# Neural-network predictions for materials that may not exist

- Dy3Ge2O6Cl5 (C2/m): ML-HSE06 optical anisotropy Δn 0.05
- Sr<sub>6</sub>Bi<sub>2</sub>PS (#14): ML-r2SCAN Pugh's ratio B/G 1.9